Estimated by a model fitted to DFT

c-In2O3, nearest-neighbour configuration of an extra H atom between lattice sites and Mo on the In sublattice / ML-estimated HSE06 / binding energy (attraction positive) for Mo_In(+1) + H_i(+1) → Mo_In–H_i(+2) -0.3 eV
zinc-blende GaAs (space group F-43m), nearest-neighbour pair of O at a site normally held by As and a single Ca atom replacing Ga / ML-HSE06 / energy gain upon Ca_Ga(-1) + O_As(+1) → Ca_Ga–O_As(0) 1.57 eV
cuprite Cu2O, In substituting for Cu paired with Nb on the Cu site / ML-estimated HSE06 / stabilization energy of the pair in In_Cu(0) + Nb_Cu(0) → In_Cu–Nb_Cu(0) 0.24 eV
rutile SnO2, complex of the C_Sn substitutional defect and one Na atom in place of a host Sn atom at nearest-neighbour separation / estimated HSE06 / binding energy for C_Sn(+1) + Na_Sn(0) → C_Sn–Na_Sn(+1) 2.09 eV
diamond-cubic Ge (space group Fd-3m), Cl_Ge-N_Ge complex / ML-estimated HSE06 / binding energy, neutral complex from neutral partners 2.43 eV
alpha-quartz SiO2 (space group P3221), As_Si substitution paired with interstitial K / ML-estimated HSE06 / binding energy (positive if they attract) (between neutral defects) 4.86 eV
zinc-blende AlAs, nearest-neighbor pair of Si at an Al site and Ga in place of one Al atom / surrogate HSE06 / binding energy for Ga_Al(0) + Si_Al(+1) → Ga_Al–Si_Al(+1) 0.03 eV
ceria (CeO2) (space group Fm-3m), B substituting for Ce and Si substituting for O on neighbouring sites / ML-HSE06 / fixed-charge binding energy (q = +1) 3.29 eV
diamond cubic Si (space group Fd-3m), complex of a Ti_Si substitution and an extra, interstitial nitrogen atom / estimated HSE06 / equilibrium binding energy at mid-gap 0.7 eV
2H-WSe2, B_W-Li_W complex / ML-estimated HSE06 / binding energy (positive if they attract) (between neutral defects) 1.36 eV
4H-SiC, Te on C's site next to Ti on Si's site / ML-HSE06 / binding energy associated with Te_C(+2) + Ti_Si(0) → Te_C–Ti_Si(+2) 0.79 eV
monoclinic HfO2, F_O substitution paired with La substituting for Hf / ML-predicted HSE06 / pair binding energy at total charge -2 0.54 eV
C (space group Fd-3m), nearest-neighbour pair of an interstitial Mn atom and Ge at a site normally held by C / ML-HSE06 / binding energy in the neutral charge state 0.57 eV
sapphire (Al2O3), complex of the F-on-O substitution and the B-on-Al substitution at nearest-neighbour separation / ML-estimated HSE06 / binding energy (positive if they attract) (B_Al(-2) + F_O(-1) → B_Al–F_O(-3)) 1.8 eV
zinc-blende ZnSe, vacancy of Zn next to interstitial Na / estimated HSE06 / pair binding energy at total charge -1 1.33 eV
hexagonal La2O3, Lu_La-V_O pair / estimated HSE06 / binding energy of the complex formed via Lu_La(0) + v_O(-2) → Lu_La–v_O(-2) 0.08 eV
β-Si3N4 (space group P63/m), Ca on Si's site next to Ge on Si's site / ML-predicted HSE06 / association energy for Ca_Si(0) + Ge_Si(0) → Ca_Si–Ge_Si(0) 0.23 eV
zinc-blende CdTe, Li_i defect directly beside one Al atom in place of a host Cd atom / estimated HSE06 / neutral binding energy -0.35 eV
zinc-blende SiGe, V_Ge vacancy beside N on the Si site, an ordered alloy / ML-predicted HSE06 / neutral complex dissociation energy 1.68 eV
zinc-blende ZnS, F_S-Co_i complex / ML-estimated HSE06 / energy lowering upon pairing, F_S(-1) + Co_i(0) → F_S–Co_i(-1) 1.23 eV
zinc-blende InP (space group F-43m), 1NN complex of a single Fe interstitial with O occupying one P site / estimated HSE06 / binding energy with pair and constituents neutral 0.56 eV
HfZrO4 (space group Pc), Si in place of one Hf atom next to an O atom at an interstitial site, an ordered alloy / surrogate HSE06 / binding energy (positive if they attract) (between neutral defects) 0.92 eV
wurtzite GaN, single C atom replacing Ga immediately neighbouring the F-on-N substitution / surrogate HSE06 / binding energy (positive if they attract) (Fermi level at mid-gap) 0.68 eV
bulk hexagonal BN, nearest-neighbour pair of Cu on the B sublattice and the C-on-B substitution / ML-estimated HSE06 / pair binding energy (C_B(+1) + Cu_B(0) → C_B–Cu_B(+1)) 0.8 eV
quartz-type GeO2, 1NN complex of the Zn_Ge substitutional defect with the Ge monovacancy / surrogate HSE06 / defect-pair binding energy for Zn_Ge(0) + v_Ge(0) → Zn_Ge–v_Ge(0) 2.31 eV
ZrSiO4 (space group I41/amd), complex of the oxygen vacancy and a manganese interstitial / ML-predicted HSE06 / binding energy associated with v_O(0) + Mn_i(+2) → v_O–Mn_i(+2) 1.74 eV
wurtzite ZnO (space group P63mc), complex of substitutional La on the Zn site and the V_O defect at nearest-neighbour separation / ML-HSE06 / Fermi-level-dependent binding energy at the valence band's top -0.74 eV
wurtzite AlN (space group P63mc), Ni at an Al site paired with a Sc atom occupying an Al site / ML-predicted HSE06 / binding energy (positive if they attract) (Fermi level at the valence band's top) 0.07 eV
2H-MoS2 (space group P63/mmc), 1NN complex of the Be-on-Mo substitution with interstitial Fe / ML-HSE06 / binding energy for E_F pinned at the valence band's top 1.7 eV
rutile TiO2 (space group P42/mnm), interstitial F next to interstitial K / ML-estimated HSE06 / energy lowering upon pairing, F_i(0) + K_i(+1) → F_i–K_i(+1) 0.17 eV
rhombohedral LaAlO3 (space group R-3c), complex of a Ge_La substitution and a vacant O site / ML-predicted HSE06 / equilibrium binding energy at mid-gap 0.46 eV
C-type Y2O3, nearest-neighbor pair of a Cl interstitial and Si replacing an Y atom / surrogate HSE06 / binding energy in the neutral charge state 3.39 eV